These calculated values have been blurred a little, so none is exact

Q: What does approximate r2SCAN give for Agᵢ diffusion in Y₂O₃ (space group Ia3̄) (bixbyite, singly positive)?
A: The three-dimensional migration energy is 0.62 eV.

Q: What does approximate r2SCAN give for Caᵢ diffusion in Si₃N₄ (space group P6₃/m) (β-phase, doubly positive)?
A: The [0 0 1] migration barrier is 0.44 eV.

Q: What does approximate HSE06 give for Pd migration by the interstitial mechanism in HfO2 (space group Pca21) (polar orthorhombic, charge +2)?
A: The [0 0 1] migration barrier is 2.02 eV.

Task: estimate the approximate r2SCAN result for Al migration by the interstitial mechanism in ZnS (space group F-43m) (zinc-blende, charge +1).
Answer: three-dimensional migration energy 0.86 eV

Q: What does approximate r2SCAN give for Ga migration by the interstitial mechanism in BeO (space group P63mc) (wurtzite, charge +1)?
A: The energy barrier for migration within the (0 0 1) plane is 1.27 eV.

Q: What does approximate r2SCAN give for diffusion of the Ti_{Zr}-V_{Zr} complex in ZrO₂ (space group P2₁/c) (monoclinic, net charge -4)?
A: The [0 0 1] migration barrier is 2.4 eV.

Task: estimate the approximate r2SCAN result for Coᵢ diffusion in Ge (space group Fd3̄m) (diamond-cubic, singly positive, unpaired electrons: 2) (remark: The search reached its limit of time before it had tried every likely hop, so a lower path is likelier than usual).
Answer: three-dimensional migration energy 0.48 eV

Q: What does approximate r2SCAN give for Tiᵢ diffusion in LiTaO₃ (space group R3c) (rhombohedral, net charge +4)?
A: The three-dimensional migration energy is 3.32 eV.

Task: estimate the approximate r2SCAN result for Geᵢ diffusion in AlAs (space group F4̄3m) (zinc-blende, net charge 0).
Answer: three-dimensional migration energy 0.53 eV

Q: What does approximate HSE06 give for Zrᵢ diffusion in SnO (space group P4/nmm) (tetragonal, doubly positive) (remark: In r2SCAN a form with the displaced host atom further from the guest, or the host further rearranged, lies up to 0.6 eV below the lowest compact form; The lowest form's or the saddle's largest moves, in the smaller cell and then in HSE06, add up to over 0.8 Å, so HSE06's value is less sure)?
A: The energy barrier for migration within the (0 0 1) plane is 1.67 eV.

Q: What does approximate r2SCAN give for Feᵢ diffusion in Si (space group Fd3̄m) (diamond-cubic, singly positive, unpaired electrons: 3) (remark: The lowest form's or the saddle's largest moves, in the smaller cell and then in HSE06, add up to over 0.8 Å, so HSE06's value is less sure)?
A: The three-dimensional migration energy is 0.57 eV.

Q: What does approximate r2SCAN give for Pdᵢ diffusion in BN (space group F4̄3m) (zinc-blende, doubly positive, unpaired electrons: 2) (remark: If the spin changes on the way, to 0 unpaired electrons, the barrier in r2SCAN could be as low as 2.29 eV; In HSE06 the form with 0 unpaired electrons is 0.10 eV lower, and its own barrier is 2.36 eV)?
A: The three-dimensional migration energy is 2.38 eV.

Task: estimate the approximate r2SCAN result for Tiᵢ diffusion in GaAs (space group F4̄3m) (zinc-blende, doubly positive, unpaired electrons: 2).
Answer: three-dimensional migration energy 0.96 eV

Q: What does approximate HSE06 give for diffusion of the C_{O}-V_{O} complex in SrTiO₃ (space group I4/mcm) (tetragonal, net charge 0)?
A: The three-dimensional migration energy is 1.81 eV.

Q: What does approximate r2SCAN give for diffusion of the Ga_{Y}-V_{Y} complex in YOF (space group R3̄m) (rhombohedral, triply negative)?
A: The energy barrier for migration within the (0 0 1) plane is 3.19 eV.

Task: estimate the approximate HSE06 result for K migration by the interstitial mechanism in La2O3 (space group P-3m1) (hexagonal, charge +1).
Answer: energy barrier for migration within the (0 0 1) plane 0.77 eV